These calculated values have been blurred a little, so none is exact

We ran approximate HSE06 on a nearest-neighbor pair of an extra, interstitial F atom and Ti on the Hf site in monoclinic HfO2 (remark: Ti_Hf–F_i can rearrange into a lower defect) and found that its transition level for -1/-2 relative to the VBM is 3.7 eV.